Q: What does ML-r2SCAN+rVV10 give for GaSiSe [R-3m] (at 300 K)?
A: The lattice thermal conductivity along the c axis is 2.43 W/m·K.

Task: estimate the ML-r2SCAN+rVV10 and r2SCAN result for GeP₂Se₃S₃ [Pmn2₁].
Answer: maximum piezoelectric energy-harvesting figure of merit (FOM) 0.22 GPa

Q: What does ML-HSE06 with spin–orbit coupling give for the interface of In₀.₂₅Ga₀.₇₅As₀.₅₆₂₅P₀.₄₃₇₅ with GaAs, (001) orientation, at the in-plane lattice constant of Zn₀.₇₅Cd₀.₂₅Se?
A: The estimated band gap of the second layer is 1.03 eV.

Q: What does ML-r2SCAN give for Sc₅ZrPd₄ [P3m1]?
A: The ρ × λ (best axis) is 13.1 ×10⁻¹⁶ Ω m².